Machine-learning estimates, not calculations

compound  space group  case  method  remark  result
4H-silicon carbide  -  complex of C-site O and Si-site F  ML-HSE06  shallow levels aren't counted  (+3/+2) charge transition level above the VBM 0.49 eV
2H-molybdenum disulfide  -  complex of the Mo self-interstitial and S-site Cl  ML-predicted HSE06  shallow levels aren't counted  (+2/+1) charge transition level above the VBM 0.38 eV
anatase titanium dioxide  I4₁/amd, no. 141  complex of the Ti self-interstitial and Ti-site Ge  ML-predicted HSE06  shallow levels aren't counted  (+3/+2) charge transition level below the CBM 0.34 eV
Si (silicon)  -  complex of Br at a substitutional site and As at a substitutional site  estimated HSE06  shallow levels aren't counted  (+1/0) charge transition level below the CBM 0.34 eV
GaN (gallium nitride)  -  complex of Ga-site W and Ga-site As  ML-estimated HSE06  shallow levels aren't counted  (+2/+1) charge transition level above the VBM 2.07 eV
ZnTe (zinc telluride)  -  complex of the Zn vacancy and Zn-site As  estimated HSE06  -  E_bind (As_Zn⁺¹ + V_Zn⁰ ⇌ (As_Zn–V_Zn)⁺¹, energy cost of separating the pair) 0.3 eV
hexagonal La2O3  P-3m1  C on La's site next to Ga on O's site  surrogate HSE06  shallow levels aren't counted  (-4/-5) charge transition level above the VBM 4.71 eV
GeO2  P3121  N migration by the interstitial mechanism, α-quartz, charge -3  ML-estimated r2SCAN  -  migration barrier 1.65 eV